| Formula | Space group | Theory | Bulk elastic modulus [GPa] |
|---|---|---|---|
| Ca2BN2H | Pnma | ML-r²SCAN | 67 |
| Pt4Ga3Ge | Im-3m | ML-r²SCAN | 169 |
| Li2Ca5MgCu9Pt10 | P-3m1 | ML-r²SCAN | 118 |
| La5Si2Sb2 | Cmce | ML-r2SCAN+rVV10 | 57 |